Output of a DFT surrogate.

When amorphous Si0.54B0.44K0.02O1.75 is calculated with ML-DFT-r2SCAN (remark: a learned potential made the glass), the static relative permittivity is 3.75. We ran ML-DFT-r2SCAN on amorphous Sb41Se59 (remark: a learned potential made the glass) and found that its static relative permittivity is 28.4. We ran ML-DFT-r2SCAN on amorphous Si0.96Li0.04O1.94 (remark: a learned potential made the glass) and found that its static relative permittivity is 3.98. When amorphous SiMgOxNy (Si:Mg = 70:30, O:N = 41:59) is calculated with ML-DFT-r2SCAN (remark: a learned potential made the glass), the static relative permittivity is 8.7.